Machine-learning estimates, not calculations

* 4H-SiC, nearest-neighbor N_i–Be_Si pair: surrogate HSE06 binding energy E_b (Be_Si (q = 0) + N_i (q = +1) ⇌ (Be_Si–N_i) (q = +1), isolated defects minus complex) 3.28 eV
* w-AlN, nearest-neighbor V_Al–Fe_Al pair: ML-estimated HSE06 binding energy E_b (Fe_Al (q = -1) + V_Al (q = -3) ⇌ (Fe_Al–V_Al) (q = -4), isolated defects minus complex) -1.28 eV